compound & symmetry & functional & R(450 nm) [%] \\
\hline
orthorhombic Y$_4$GeSiC & Cmcm, #63 & ML-r²SCAN & 40.6 \\
Hf9Nb2MoC12 & R-3m & ML-r²SCAN & 39.0 \\
rhombohedral intermetallic Zr$_3$Co$_7$Ni$_2$ & R$\bar{3}$m, #166 & ML-r²SCAN & 57.0 \\
rhombohedral intermetallic LaNi$_2$NbAu$_4$ & R$\bar{3}$m, #166 & ML-r²SCAN & 53.8 \\
cubic barium chromium antimonide (BaCr$_4$Sb$_{12}$) & Im$\bar{3}$, #204 & ML-r²SCAN & 56.2 \\
cubic intermetallic ZrNbFeRh & F$\bar{4}$3m, #216 & ML-r²SCAN & 52.0 \\
hexagonal intermetallic Mg$_4$Co$_3$Ru$_6$Au & P$\bar{6}$m2, #187 & ML-r²SCAN & 63.0 \\
tetragonal intermetallic ZrCuAl$_2$ & P4/mmm, #123 & ML-r²SCAN & 47.6 \\
Sr5Pd6Ge & Immm & ML-r²SCAN & 42.4 \\
orthorhombic La$_6$SnP$_2$S$_3$ & Immm, #71 & ML-r²SCAN & 27.6 \\
tetragonal intermetallic Al$_2$Au$_3$ & P4/nmm, #129 & ML-r²SCAN & 64.9 \\
tetragonal intermetallic BaPt$_2$ZnAl & I$\bar{4}$m2, #119 & ML-r²SCAN & 46.6 \\
tetragonal intermetallic Sc$_2$Bi & I4/mmm, #139 & ML-r²SCAN & 41.2 \\
cubic intermetallic LaMgAuZn & F$\bar{4}$3m, #216 & ML-r²SCAN & 47.1 \\
monoclinic Sc$_3$BiPO & P2$_1$/m, #11 & ML-r²SCAN & 38.2 \\
CePd2Si & Pnma & ML-r²SCAN & 46.5 \\
orthorhombic intermetallic RaCaPdAu & Amm2, #38 & ML-r²SCAN & 43.5 \\
rhombohedral cobalt platinum antimonide (Co$_4$Pt$_3$Sb) & R$\bar{3}$m, #166 & ML-r²SCAN & 55.3 \\
hexagonal Zr$_4$ZnSiB$_2$ & P$\bar{6}$m2, #187 & ML-r²SCAN & 43.8 \\
orthorhombic LiAl$_4$B$_2$PdRh$_3$ & Pmmm, #47 & ML-r²SCAN & 40.7 \\
tetragonal Sr$_9$Ca$_8$MgAg$_3$Pt$_3$ & I4, #79 & ML-r²SCAN & 53.6 \\
tetragonal intermetallic MgZr$_2$Pt$_2$ & P4/mbm, #127 & ML-r²SCAN & 48.8 \\
K3La3Ce16Pd6 & Immm & ML-r²SCAN & 52.3 \\
rhombohedral calcium rhodium phosphide (Ca$_3$Rh$_2$P) & R$\bar{3}$c, #167 & ML-r²SCAN & 44.3 \\
Sc2In4Cu3Hg2Au12 & Amm2 & ML-r²SCAN & 63.2 \\
rhombohedral intermetallic Mg$_5$Al$_2$Au & R$\bar{3}$m, #166 & ML-r²SCAN & 79.2 \\
monoclinic intermetallic La$_5$Pd$_2$Au$_5$ & C2/m, #12 & ML-r²SCAN & 39.5 \\
Ca2MgPt3 & P63/mmc & ML-r²SCAN & 48.6 \\
CaMo6S8 & R-3 & ML-r²SCAN & 41.6 \\
tetragonal lanthanum yttrium bismuth arsenide (La$_2$Y$_2$BiAs$_4$) & I4/mmm, #139 & ML-r²SCAN+rVV10 & 38.5 \\
monoclinic La$_3$Ni$_2$B$_2$C$_3$ & C2/m, #12 & ML-r²SCAN & 40.7 \\
NdOs$_2$ Laves phase & - & ML-r²SCAN & 58.1 \\